Estimates for ideal, clean interfaces

formula; method; remark; result
wurtzite-derived Zn2PN3(100)/trigonal SrMg2Sb2(0001); ML-r2SCAN+rVV10; -; interface separation energy 1.1 J m⁻²
tetragonal Ta2Ni(211)/marcasite-type NiSb2(010); ML-r2SCAN+rVV10; -; interface separation energy 3.03 J m⁻²
orthorhombic ScSi(010)/rhombohedral HgIn(10-14); ML-r2SCAN+rVV10; -; interface separation energy 1.57 J m⁻²
fcc Au(110)/orthorhombic SrZrO3(001); ML-r2SCAN+rVV10; this method failed a lab check: work of separation; interface separation energy 1.15 J m⁻²
monoclinic ZrTe3(10-1)/rhombohedral Th3N4(01-15); ML-r2SCAN+rVV10; this method failed a lab check: work of separation; interface separation energy 1.19 J m⁻²
film of Pt(111) on rock salt-type ZrC(001); ML-r2SCAN+rVV10; this method has passed no lab check, and failed one on pairs that react; work of interfacial separation per unit area 3.39 J m⁻²
film of Zr(0001) on orthorhombic perovskite-type YAlO3(010); ML-r2SCAN+rVV10; this method failed a lab check: a work of adhesion's change between two substrates; work of interfacial separation per unit area 3.09 J m⁻²
aragonite-type NdBO3(101)/aragonite-type LaBO3(101); ML-r2SCAN+rVV10; -; interface separation energy 1.73 J m⁻²